Machine-learning estimates, not calculations

wurtzite gallium(III) nitride [P6_3mc], La_Ga-C_N
functional: surrogate HSE
binding energy of the complex (positive means attraction) for Fermi energy at the valence band edge: 1.63 eV

diamond-cubic elemental silicon, carbon interstitial migration, 2+ charge state
functional: estimated r²SCAN
migration barrier: 0.79 eV

ordered ferroelectric Hf0.5Zr0.5O2, manganese interstitial migration, 3+ charge state
functional: ML-estimated r²SCAN
migration barrier: 2.22 eV

c-boron nitride, V_B-Y_B
functional: ML-predicted HSE
binding energy of the complex (positive means attraction) for (Y_B–V_B)′′′ formed from Y_B^{×} + V_B′′′: 1.58 eV

wurtzite aluminium nitride [P6_3mc], Na_Al-B_Al
functional: surrogate HSE
remark: shallow levels aren't counted
transition level ε(-1/-2) measured from the VBM: 2.12 eV

c-indium sesquioxide, Hf_In-Ga_O
functional: surrogate HSE
binding energy of the complex (positive means attraction) for (Ga_O–Hf_In)^{••} formed from Ga_O^{•} + Hf_In^{•}: -0.2 eV

ZB gallium(III) arsenide, Sr_Ga-B_Ga
functional: ML-estimated HSE
binding energy of the complex (positive means attraction) for Fermi energy at the conduction band edge: 0.34 eV

monoclinic hafnium dioxide, Te_O-Re_Hf
functional: estimated HSE
binding energy of the complex (positive means attraction) for (Re_Hf–Te_O)^{•••••••} formed from Re_Hf^{•••} + Te_O^{••••}: -1.77 eV

m-zirconium oxide, Sr_Zr-Si_O
functional: surrogate HSE
binding energy of the complex (positive means attraction) for neutral pair from neutral constituents: 4.83 eV

hafnon (hafnium orthosilicate), H_i-As_O
functional: estimated HSE
binding energy of the complex (positive means attraction) for (As_O–H_i)^{••} formed from As_O^{•} + H_i^{•}: 0.39 eV

2H-molybdenum(IV) sulfide, N_S-B_Mo
functional: surrogate HSE
remark: shallow levels aren't counted
transition level ε(-2/-3) measured from the VBM: 1.2 eV

wurtzite beryllia, oxygen-vacancy-assisted migration of oxygen-site bromine, 3+ charge state
functional: ML-estimated r²SCAN
migration barrier: 3.33 eV

diamond-cubic germanium, Zn_Ge-Zn_Ge
functional: estimated HSE
remark: shallow levels aren't counted
transition level ε(-3/-4) measured from the VBM: 0.7 eV

α-Al2O3 [R-3c], Zr on Al's site next to interstitial Cu
functional: estimated HSE
binding energy of the complex (positive means attraction) for (Zr_Al–Cu_i)^{••••} formed from Zr_Al^{•} + Cu_i^{•••}: -1.08 eV

2H-tungsten disulphide, Co_i-Zn_W
functional: ML-HSE
remark: shallow levels aren't counted
transition level ε(-1/-2) measured from the VBM: 0.74 eV

4H-carborundum, silicon-vacancy-assisted migration of silicon-site nitrogen, neutral charge state
functional: surrogate r²SCAN
migration barrier: 6.57 eV

fluorite calcium difluoride, H_i-Mg_Ca
functional: ML-estimated HSE
binding energy of the complex (positive means attraction) for (Mg_Ca–H_i)^{•} formed from Mg_Ca^{×} + H_i^{•}: 0.43 eV

quartz (silicon dioxide) [P3_221], V_O-Nb_Si
functional: estimated HSE
remark: shallow levels aren't counted
transition level ε(+3/+1) measured from the VBM: 1.67 eV

Ga2O3 [C2/m], Se migration by the interstitial mechanism, β-phase, charge +2
functional: estimated r²SCAN
migration barrier: 0.65 eV

rutile stannic oxide, tin-vacancy-assisted migration of tin-site iron, neutral charge state
functional: estimated r²SCAN
migration barrier: 3.22 eV

InGaZnO4 [P2/m], Ti on In's site next to interstitial Fe, an ordered alloy
functional: estimated HSE
remark: shallow levels aren't counted
transition level ε(+3/+2) measured from the VBM: 1.43 eV

zinc-blende cadmium(II) telluride, selenium interstitial migration, neutral charge state
functional: surrogate r²SCAN
migration barrier: 0.64 eV

rhombohedral lanthanum aluminum oxide, Sn_Al-Ca_La
functional: surrogate HSE
remark: shallow levels aren't counted
transition level ε(+2/+1) measured from the VBM: 0 eV

CuAu-I ordered InGaAs2 [P-4m2], C on As's site next to Cu on In's site, an ordered alloy
functional: ML-estimated HSE
binding energy of the complex (positive means attraction) for neutral pair from neutral constituents: -0.27 eV